ML estimates for known or invented materials (not first-principles results):

sodium pertechnetate (NaTcO₄) [I4₁/a] (at 300 K) was studied in ML-r²SCAN, where its lattice thermal conductivity along the c axis equals 0.86 W/m·K.
Within ML-r2SCAN+U, ZnNb₂Sr₃O₉ [P-3m1] (at 300 K) is found to have a lattice thermal conductivity along the c axis of 2.35 W/m·K.
Sr3La2Se6 [C2/c] (at 300 K) was studied in ML-r2SCAN+rVV10, where its lattice thermal conductivity along the c axis equals 3.03 W/m·K.
Within ML-r²SCAN, SrPO₃I [Pnma] (at 300 K) is found to have a lattice thermal conductivity along the c axis of 0.96 W/m·K.